Machine-learning estimates, not calculations

Crystal; Symmetry; Case; Functional; Remark; Result
Si; -; Vac_Si-Na_i complex; estimated HSE06; shallow levels aren't counted; trap level E_t − E_v (−/2−) 1 eV
AlN; -; Li_i-N_i complex; estimated HSE06; shallow levels aren't counted; trap level E_t − E_v (0/2−) 4.38 eV
4H-SiC; #186; Au_C-P_C complex; ML-HSE06; shallow levels aren't counted; trap level E_t − E_v (−/2−) 2.66 eV
ordered Hf0.5Zr0.5O2; #7; Ga_Hf-Mn_Hf complex, compositionally ordered alloy; ML-predicted HSE06; shallow levels aren't counted; trap level E_t − E_v (0/−) 1.25 eV
alpha-quartz SiO2; P3221; Be on Si's site next to Ge on Si's site; ML-HSE06; shallow levels aren't counted; trap level E_t − E_v (−/2−) 3.04 eV
HfO2; #29; As_Hf-B_Hf complex; surrogate HSE06; shallow levels aren't counted; trap level E_t − E_v (5−/6−) 5.83 eV
HfSiO4; I41/amd; Nb on Hf's site next to S on O's site; ML-predicted HSE06; shallow levels aren't counted; trap level E_t − E_v (3+/+) 1.17 eV
MgO; -; Cd_Mg-H_i complex; estimated HSE06; shallow levels aren't counted; trap level E_t − E_v (2+/+) 0.4 eV
hexagonal La2O3; P-3m1; Cu on La's site next to Ti on La's site; ML-predicted HSE06; shallow levels aren't counted; trap level E_t − E_v (+/0) 1.47 eV
bixbyite In2O3; Ia-3; interstitial Cr next to interstitial O; surrogate HSE06; shallow levels aren't counted; trap level E_t − E_v (3+/+) 1.09 eV
theta-Al2O3; C2/m; Mg on Al's site next to Zr on Al's site; ML-predicted HSE06; shallow levels aren't counted; trap level E_t − E_v (+/0) 0.17 eV
argutite (GeO2); -; Ca_Ge-Na_i complex; estimated HSE06; shallow levels aren't counted; trap level E_t − E_v (0/−) 0.92 eV